# Values estimated by a neural network for materials that may not exist (not first-principles results)

ML-HSE06 + SOC run on In0.8125Al0.1875As0.5P0.5/InP heterostructure (substrate: GaAs(110)) (remark: this method failed a lab check) finished: electron barrier from the first layer into the second = -0.01 eV
ML-HSE06 + SOC run on MgTe0.875S0.125/Mg0.1875Cd0.8125Te heterostructure (substrate: CdTe(001)) (remark: this method failed a lab check) finished: electron barrier from the first layer into the second = -0.70 eV
ML-HSE06 + SOC run on AlSb0.125P0.875/Ge0.875Si0.125 heterostructure (substrate: Ge(110)) (remark: this method failed a lab check) finished: electron barrier from the first layer into the second = 0.23 eV
ML-HSE06 + SOC run on GaP0.6875Sb0.3125/Ga on GaAs(001) (remark: this method failed a lab check) finished: electron barrier from the first layer into the second = -0.30 eV